Surrogate-model predictions

Within estimated DFT-HSE06, a Hf–W defect pair (HfGa–WGa) in gallium nitride is found to have a binding energy (Hf$_{Ga}^{•}$ + W$_{Ga}^{•••}$ → (Hf$_{Ga}$-W$_{Ga}$)$^{••••}$, positive if bound) of -1.34 eV.
I on O's site next to interstitial Be in monoclinic HfO2 in P21/c was studied in ML-estimated DFT-HSE06, where its binding energy (I$_{O}$′ + Be$_{i}$′′ → (I$_{O}$-Be$_{i}$)′′′, positive if bound) equals 0.65 eV.
Within ML-DFT-HSE06, a Mg–Mn defect pair (MgAl–MnAl) in aluminum nitride is found to have a binding energy (Fermi level at the conduction band minimum, positive if bound) of -0.56 eV.
Fe on Hf's site next to I on O's site in HfZrO4 in Pc (an ordered alloy) was studied in ML-estimated DFT-HSE06, where its binding energy (Fe$_{Hf}$′′ + I$_{O}^{•}$ → (Fe$_{Hf}$-I$_{O}$)′, positive if bound) equals 1.48 eV.
Within ML-estimated DFT-HSE06, a Ni–O defect pair (Ni$_{i}$–O$_{i}$) in α-alumina is found to have a binding energy (Ni$_{i}^{×}$ + O$_{i}$′′ → (Ni$_{i}$-O$_{i}$)′′, positive if bound) of 0.71 eV.
A Be–Co defect pair (Be$_{Si}$–Co$_{i}$) in zinc blende silicon carbide was studied in surrogate DFT-HSE06, where its binding energy (Fermi level at the conduction band minimum, positive if bound) equals 1.97 eV.
Within estimated DFT-HSE06, a Mn–O defect pair (Mn$_{i}$–O$_{i}$) in monoclinic gallium oxide (remark: shallow levels aren't counted) is found to have an E$_{CBM}$ - E(2+/+) of 2.35 eV.
Within surrogate DFT-HSE06, a B–H defect pair (B$_{Zr}$–H$_{i}$) in monoclinic zirconia is found to have a binding energy (B$_{Zr}^{•}$ + H$_{i}^{•}$ → (B$_{Zr}$-H$_{i}$)$^{••}$, positive if bound) of 0.86 eV.
An Ag–La defect pair (AgSi–LaSi) in silicon was studied in ML-predicted DFT-HSE06 (remark: shallow levels aren't counted), where its E(+/0) - E$_{VBM}$ equals 0.42 eV.
Within ML-DFT-HSE06, a B–Ga defect pair (BSi–GaO) in low quartz (silica) (remark: shallow levels aren't counted) is found to have an E(4+/2+) - E$_{VBM}$ of 0.55 eV.
Within ML-DFT-HSE06, La on Ti's site next to W on Ti's site in rutile TiO2 in P42/mnm (remark: shallow levels aren't counted) is found to have an E(2+/+) - E$_{VBM}$ of 0.37 eV.
Within ML-estimated DFT-HSE06, an As–Cu defect pair (AsO–CuSi) in sinoite (disilicon dinitride oxide) is found to have a binding energy (As$_{O}^{×}$ + Cu$_{Si}^{×}$ → (As$_{O}$-Cu$_{Si}$)$^{×}$, positive if bound) of 3.4 eV.
An As–N defect pair (As$_{Mg}$–N$_{i}$) in magnesium oxide was studied in ML-estimated DFT-HSE06 (remark: shallow levels aren't counted), where its E(-/2-) - E$_{VBM}$ equals 5.53 eV.
Ag on Ge's site next to Te on Ge's site in diamond-cubic Ge in Fd-3m was studied in ML-estimated DFT-HSE06 (remark: shallow levels aren't counted), where its E(0/-) - E$_{VBM}$ equals 0.74 eV.
A Cl–Ga defect pair (Cl$_{As}$–Ga$_{i}$) in gallium arsenide was studied in ML-estimated DFT-HSE06, where its binding energy (Fermi level in the middle of the gap, positive if bound) equals 0.39 eV.
Ag on La's site next to interstitial La in hexagonal La2O3 in P-3m1 was studied in surrogate DFT-HSE06, where its binding energy (Ag$_{La}$′′ + La$_{i}^{•••}$ → (Ag$_{La}$-La$_{i}$)$^{•}$, positive if bound) equals 1.9 eV.
Within ML-estimated DFT-HSE06, a Ti dopant on a Zn site paired with the vanadium interstitial in zinc oxide (remark: shallow levels aren't counted) is found to have an E(4+/3+) - E$_{VBM}$ of 1.24 eV.
An In–H defect pair (In$_{Si}$–H$_{i}$) in β-silicon nitride was studied in ML-DFT-HSE06 (remark: shallow levels aren't counted), where its E(0/2-) - E$_{VBM}$ equals 4 eV.
A P–vacancy defect pair (PO–VGa) in IGZO in P2/m (compositionally ordered alloy) was studied in ML-DFT-HSE06, where its binding energy (P$_{O}^{•}$ + V$_{Ga}$′ → (P$_{O}$-V$_{Ga}$)$^{×}$, positive if bound) equals 5.23 eV.
Within ML-DFT-HSE06, Zr on Y's site next to interstitial Fe in cubic Y2O3 in Ia-3 is found to have a binding energy (Zr$_{Y}^{•}$ + Fe$_{i}^{•}$ → (Zr$_{Y}$-Fe$_{i}$)$^{••}$, positive if bound) of -0.14 eV.
Mg on Ga's site next to W on In's site in CuAu-I ordered InGaAs2 in P-4m2 (an ordered alloy) was studied in ML-predicted DFT-HSE06, where its binding energy (neutral defects, positive if bound) equals 0.97 eV.
The vanadium interstitial paired with the vanadium interstitial in gallium antimonide was studied in surrogate DFT-HSE06, where its binding energy (vanadium$_{i}^{•}$ + vanadium$_{i}^{•}$ → (vanadium$_{i}$-vanadium$_{i}$)$^{••}$, positive if bound) equals 0.33 eV.
Within ML-predicted DFT-HSE06, an Al–Li defect pair (Al$_{Sn}$–Li$_{i}$) in rutile tin dioxide in P4$_2$/mnm is found to have a binding energy (Al$_{Sn}$′ + Li$_{i}^{•}$ → (Al$_{Sn}$-Li$_{i}$)$^{×}$, positive if bound) of 0.73 eV.
The Au–vacancy pair moving on the C sublattice in carbon in Fd$\bar{3}$m (diamond-cubic, net charge 0) was studied in surrogate DFT-HSE06, where its migration barrier equals 8.79 eV.
Within ML-estimated DFT-HSE06, Ag on Ge's site next to Mo on Ge's site in α-quartz GeO2 in P3121 is found to have a binding energy (neutral defects, positive if bound) of 4.24 eV.